These calculated values have been blurred a little, so none is exact

With approximate hybrid DFT (HSE06), we obtain for a complex of C substituting for O and F substituting for O (C_{O}–F_{O}) in alpha-quartz silicon dioxide (remark: C_O–F_O(+1) has rearranged away from the named sites; C_O–F_O(0) has rearranged away from the named sites) a (+1/0) level relative to the valence band maximum of 1.69 eV. With approximate hybrid DFT (HSE06), we obtain for Ge on Ga's site next to interstitial N in wurtzite GaN (P63mc) a (+2/+1) level relative to the valence band maximum of 1.47 eV.